# Predictions of a model fitted to DFT for real and hypothetical materials (not first-principles results)

| compound | space group | case | functional | remark | result |
|---|---|---|---|---|---|
| beryllium zinc selenide (BeZn3Se4) | I-42m | In(Zn) center, in the growth that favours it most | ML-r2SCAN with HSE06 band edges | further charges may be stable | formation energy with Fermi level in mid gap 0.31 eV |
| Cu2In2SeS3 | C2 | Co on In's site, in the growth that favours it most | ML-r2SCAN with HSE06 band edges | further charges may be stable | formation energy with Fermi level in mid gap 0.39 eV |
| scandium tungsten oxide (Sc6WO12) | R-3 | Ta(W) center, in the growth that favours it most | ML-r2SCAN with HSE06 band edges | further charges may be stable | formation energy with Fermi level in mid gap -0.04 eV |
| calcium zinc oxide (Ca5ZnO6) | P4/mmm | Zn(Ca) center, in the growth that favours it most | ML-r2SCAN with HSE06 band edges | further charges may be stable | formation energy with Fermi level in mid gap 0.40 eV |
| beryllium phosphide (Be3P2) | P2_13 | As(P) center, in the growth that favours it most | ML-r2SCAN with HSE06 band edges | further charges may be stable | formation energy with Fermi level in mid gap 0.10 eV |
| TlVO(SO4)2 | P2_12_12_1 | N(O) center, in the growth that favours it most | ML-r2SCAN with HSE06 band edges | further charges may be stable | formation energy with Fermi level in mid gap 3.68 eV |
| ordered HgTe0.25Se0.75 | P-43m | Se(i) center, in the growth that favours it most | ML-r2SCAN+rVV10 with HSE06 band edges | further charges may be stable | formation energy with Fermi level in mid gap 1.11 eV |
| BaSn2S3 | P21/m | interstitial F | an ML model of the study of a defect (r2SCAN+rVV10, against HSE06's band edges) | further charges may be stable | defect's formation energy in mid-gap, under the growth that favours it 0.94 eV |
| Ba3(BO3)P | P63/mmc | Se on P's site, in the growth that favours it most | ML-r2SCAN with HSE06 band edges | further charges may be stable | formation energy with Fermi level in mid gap -0.11 eV |
| BaAl2SiS6 | P1 | As(S) center, in the growth that favours it most | ML-r2SCAN with HSE06 band edges | further charges may be stable | formation energy with Fermi level in mid gap 1.07 eV |
| ordered Sn0.5Ge0.5O2 | Cmmm | Cl(i) center | an ML model of the study of a defect (r2SCAN, against HSE06's band edges, with one trapped carrier's self-interaction removed) | further charges may be stable | defect's formation energy in mid-gap, under the growth that favours it 6.82 eV |
| Li3GeS2 | P2/m | Br(Li) center | an ML model of the study of a defect (r2SCAN+rVV10, against HSE06's band edges) | further charges may be stable | defect's formation energy in mid-gap, under the growth that favours it 2.22 eV |